Machine-learning estimates, not calculations

zinc-blende ZnTe, mobile interstitial Cr [+1] / estimated r2SCAN / migration barrier: 0.55 eV